About these data: all values are estimated by a machine-learned model of the named method and are neither calculated nor measured. Some random noise has been added.

Checked the surrogate r2SCAN+rVV10 impurity-modified work of separation for Cd(0001) on zinc blende-type SiC(110) with 4.4 atoms of H per square nanometre trapped beneath the film (remark: this method failed its lab check) and got 1.20 J/m2.
Modelling the Hf interstitial at an interface site in the amorphous AlO1.29N0.14/Si(001) stack (remark: an idealized interface; a learned potential made the glass) with surrogate r2SCAN, one finds that the dopant segregation energy (positive if the dopant prefers the semiconductor interior to every interface site) is -0.7 eV.
Within surrogate HSE06, the defect-defect binding energy for the nearest-neighbour pair of a single Ti interstitial and the Cl-on-Ge substitution in germanium (remark: all defects neutral) comes to 2.2 eV.
In the surrogate HSE06 description of the defect in Ge made by adding an extra Ag atom between lattice sites to the InV cluster, the sequential binding energy (energy with which the preformed neutral cluster holds one further neutral interstitial) is 2.77 eV.
The surrogate r2SCAN data give the relaxed work of separation for the interface between Na(110) and tetragonal zirconia-type ZrO2(101) containing 5.3 H atoms per square nanometre (remark: not checked against measurements) as about 1.0 J/m².
The surrogate r2SCAN+rVV10 work of separation (relaxed, with the impurity staying on whichever surface gives the lower energy) for Nb(110) bonded to A-type sesquioxide-type La2O3(0001) with 3.2e14 H atoms per square centimetre in between (remark: this method failed a lab check: a work of adhesion's change between two substrates) is 1.24 J/m2.
The surrogate r2SCAN number for the relaxed work of separation (impurity left on the energetically preferred surface) of the interface between Pd(111) and sinoite-type Si2N2O(110) containing 7.9e14 atoms/cm² of Cr (remark: not checked against measurements) is 2.2 J/m2.
If surrogate r2SCAN is used for Cu(111) on rutile-type RuO2(100) with an amount of N equivalent to 2/3 ML where the two meet (remark: not checked against measurements), the resulting separation energy per unit area (after relaxation, impurity kept on the side that minimizes the energy) is about 0.1 J/m².
The surrogate r2SCAN+rVV10 value of the film-substrate work of separation (including relaxation, with the impurity remaining on the surface where it is more stable) for Pt(001) deposited over 4.4 atoms of C per square nanometre on rock salt-type KCl(110) (remark: this method failed a lab check: a work of adhesion's change between two substrates) is 0.6 J/m2.
The surrogate r2SCAN bulk-to-interface transfer energy (dopant energy at the best interface site minus that in the semiconductor) for one S atom in an interstitial position where Mg meets Si(001) (remark: an idealized interface) is -3.6 eV.
In this work, the defect-pair binding energy (all species neutral, positive for attraction) for substitutional Mg on the Sn site with the Sb-on-O substitution as its nearest neighbour in SnO (P4/nmm) at the surrogate HSE06 level is about -0.07 eV.
The short answer is that the surrogate HSE06 pairing energy (isolated neutral defects minus neutral pair, positive if bound) for C on the Zn sublattice with an extra Co atom between lattice sites as its nearest neighbour in zinc-blende ZnTe is 3.0 eV.
